1. (01-1)-oriented NbCrB2Pt surface (space group P-1): ML-DFT (r2SCAN) workfunction 4.54 eV
2. non-crystalline Hf–Co (58 at.% Hf and 42 at.% Co): ML-DFT (r2SCAN) (remark: a learned potential made the glass; the modulus is about 15% above a fully relaxed glass's) Young's modulus (Y) 101 GPa
3. Ba5Ta4O15(0001)/ZrGeO4(103) heterostructure: ML-r2SCAN+rVV10 with HSE06 band edges valence band step from ZrGeO4 to Ba5Ta4O15 0.10 eV
4. (001)-oriented Ca2Zn6TeS10 surface (space group Pmmn): ML-r2SCAN+rVV10 ionization potential (IP) 5.49 eV